Machine-learning estimates, not calculations

According to ML-estimated DFT-HSE06, the Be-Sn pair (Be_Al–Sn_Al) in corundum (Al2O3) (remark: shallow levels aren't counted) has a (0/+) thermodynamic transition level below the conduction band edge of 7.42 eV.

According to ML-predicted DFT-HSE06, the Ag-Li pair (Ag_Ga–Li_Ga) in β-Ga2O3 (remark: shallow levels aren't counted) has a (3-/2-) thermodynamic transition level below the conduction band edge of 1.82 eV.

According to surrogate DFT-HSE06, the W-H pair (W_Zr–H_i) in monoclinic ZrO2 (remark: shallow levels aren't counted) has a (0/+) thermodynamic transition level below the conduction band edge of 1.59 eV.

At the ML-DFT-HSE06 level, the Li-Ta pair (Li_Al–Ta_Al) in wurtzite AlN (remark: shallow levels aren't counted) shows a (+/2+) thermodynamic transition level below the conduction band edge of 5.42 eV.